Estimated by a model fitted to DFT

{"compound": "LaBi(100) (Fm-3m) on In2S3(001) (I41/amd)", "method": "ML-predicted r2SCAN+rVV10", "remark": "this method failed a lab check: work of separation", "work of separation [J/m²]": 0.72}
{"compound": "NbB(111) (Cmcm) on TiSi2(010) (Cmcm)", "method": "ML-predicted r2SCAN+rVV10", "work of separation [J/m²]": 4.45}
{"compound": "BaMoO3(111) (Pm-3m) on GaSe(0001) (P63/mmc)", "method": "ML-predicted r2SCAN+rVV10", "remark": "this method failed a lab check: work of separation", "work of separation [J/m²]": 0.81}
{"compound": "Pm-3m TmAu(100) on I4/mcm W2B(001)", "method": "ML-predicted r2SCAN+rVV10", "work of separation [J/m²]": 3.83}
{"compound": "Ta2N(11-2-1) (P-31m) on LiGa(110) (Fd-3m)", "method": "ML-predicted r2SCAN+rVV10", "work of separation [J/m²]": 2.37}
{"compound": "Cu(111) (Fm-3m) on CsO(010) (Immm)", "method": "ML-predicted r2SCAN+rVV10", "remark": "this method failed a lab check: work of separation", "work of separation [J/m²]": 0.64}
{"compound": "Cd(0001) (P63/mmc) on K2Pt(110) (Fm-3m)", "method": "ML-predicted r2SCAN+rVV10", "remark": "this method failed a lab check: work of separation", "work of separation [J/m²]": 0.96}
{"compound": "NbB(010) (Cmcm) on NaMgAs(101) (P4/nmm)", "method": "ML-predicted r2SCAN+rVV10", "remark": "this method failed a lab check: work of separation", "work of separation [J/m²]": 1.64}
{"compound": "Cr2AlC(0001) (P63/mmc) on Nb(110) (Im-3m)", "method": "ML-predicted r2SCAN+rVV10", "work of separation [J/m²]": 5.14}
{"compound": "P63/mmc V2AlC(0001) on P63mc GaN(11-20)", "method": "ML-predicted r2SCAN+rVV10", "remark": "this method failed a lab check: work of separation", "work of separation [J/m²]": 3.55}
{"compound": "SrHg(110) (Pm-3m) on Sn(101) (I41/amd)", "method": "ML-predicted r2SCAN+rVV10", "work of separation [J/m²]": 1.34}
{"compound": "Zr(0001) on SnO2(110)", "method": "ML-predicted r2SCAN+rVV10", "remark": "this method failed a lab check: a work of adhesion's change between two substrates", "work of separation [J/m²]": 4.62}
{"compound": "TiAl(101) (P4/mmm) on Ta3B2(110) (P4/mbm)", "method": "ML-predicted r2SCAN+rVV10", "work of separation [J/m²]": 4.89}
{"compound": "Fd-3m PrPt2(111) on P-6m2 MoC(10-10)", "method": "ML-predicted r2SCAN+rVV10", "work of separation [J/m²]": 3.77}
{"compound": "Pm-3m NdCd(100) on Fd-3m LiGa(100)", "method": "ML-predicted r2SCAN+rVV10", "work of separation [J/m²]": 1.81}
{"compound": "W2C(010) (Pbcn) on MgCN2(01-12) (R-3m)", "method": "ML-predicted r2SCAN+rVV10", "remark": "this method failed a lab check: work of separation", "work of separation [J/m²]": 1.58}
{"compound": "RuO2(100) (P42/mnm) on V(100) (Im-3m)", "method": "ML-predicted r2SCAN+rVV10", "work of separation [J/m²]": 6.08}
{"compound": "MoN(10-10) (P63mc) on W2B(001) (I4/mcm)", "method": "ML-predicted r2SCAN+rVV10", "work of separation [J/m²]": 5.48}
{"compound": "I4/mmm NbPd3(101) on Immm V3B4(001)", "method": "ML-predicted r2SCAN+rVV10", "work of separation [J/m²]": 4.7}
{"compound": "Mo2C(010) (Pbcn) on VRh3(110) (Pm-3m)", "method": "ML-predicted r2SCAN+rVV10", "work of separation [J/m²]": 4.76}
{"compound": "Al(111) (Fm-3m) on CrB4(001) (Pnnm)", "method": "ML-predicted r2SCAN+rVV10", "work of separation [J/m²]": 3.22}
{"compound": "PdGa(100) (P213) on Nb3Ge(100) (Pm-3n)", "method": "ML-predicted r2SCAN+rVV10", "work of separation [J/m²]": 3.63}
{"compound": "ScSe(100) (Fm-3m) on ZrW2(100) (Fd-3m)", "method": "ML-predicted r2SCAN+rVV10", "work of separation [J/m²]": 2.83}
{"compound": "PrCd(100) (Pm-3m) on AgSbF6(110) (Ia-3)", "method": "ML-predicted r2SCAN+rVV10", "remark": "this method failed a lab check: work of separation", "work of separation [J/m²]": 4.95}
{"compound": "Hf2Si(001) (I4/mcm) on Ca4Bi2O(001) (I4/mmm)", "method": "ML-predicted r2SCAN+rVV10", "remark": "this method failed a lab check: work of separation", "work of separation [J/m²]": 1.55}
{"compound": "SrCl2(110) (Fm-3m) on Sr3GeO(100) (Pnma)", "method": "ML-predicted r2SCAN+rVV10", "work of separation [J/m²]": 0.75}
{"compound": "Sb2Te(0001) (P-3m1) on YCo5(0001) (P6/mmm)", "method": "ML-predicted r2SCAN+rVV10", "work of separation [J/m²]": 2.23}
{"compound": "FeNi(001) (P4/mmm) on Pd2Ge(11-21) (P-62m)", "method": "ML-predicted r2SCAN+rVV10", "work of separation [J/m²]": 3.36}
{"compound": "Co(0001) (P63/mmc) on Pd7Se4(010) (P21212)", "method": "ML-predicted r2SCAN+rVV10", "work of separation [J/m²]": 2.66}
{"compound": "Pnma AlO2H(100) on P21/c La2Si2O7(001)", "method": "ML-predicted r2SCAN+rVV10", "work of separation [J/m²]": 0.93}
{"compound": "V3Sb(110) (Pm-3n) on ZnSe(110) (F-43m)", "method": "ML-predicted r2SCAN+rVV10", "remark": "this method failed a lab check: work of separation", "work of separation [J/m²]": 2.72}
{"compound": "Ti3InN(100) (Pm-3m) on TiB2(10-12) (P6/mmm)", "method": "ML-predicted r2SCAN+rVV10", "work of separation [J/m²]": 4.46}